{"formula": "Cu₂Zn₂Ge₃I₁₂", "sg": "P1̄", "xc": "ML-r2SCAN+rVV10", "effective mass (holes) [m₀]": 2.22}
{"formula": "Ba₂GaO₃", "sg": "Cmc2₁", "xc": "ML-DFT-r2SCAN", "effective mass (holes) [m₀]": 1.87}